Calculated results with some random noise added

We ran approximate HSE06 on W on Hf's site next to a vacancy of O in Hf0.5Zr0.5O2 in hafnia's polar orthorhombic form, with Hf and Zr in alternate (001) planes (remark: some electrons of W_Hf–v_O(-3) may be the host's own) and found that its (-2/-3) level measured from the valence band maximum is 4.81 eV.